Estimates for ideal, clean interfaces

{"compound": "MoO2(101) [P42/mnm]/SrCO3(100) [Pnma] junction", "method": "ML-estimated r2SCAN+rVV10", "remark": "this method failed a lab check: work of separation", "work of separation (WoS) [J m-2]": 1.31}
{"compound": "Fm-3m PbTe(100) on Pm-3m Mg3NF3(100)", "method": "ML-estimated r2SCAN+rVV10", "work of separation (WoS) [J m-2]": 0.43}
{"compound": "DyH2(110) [Fm-3m]/Ti5Te4(100) [I4/m] junction", "method": "ML-estimated r2SCAN+rVV10", "work of separation (WoS) [J m-2]": 0.98}
{"compound": "R-3m Bi2Te2Se(0001) on P-3m1 BaMg2P2(0001)", "method": "ML-estimated r2SCAN+rVV10", "work of separation (WoS) [J m-2]": 0.55}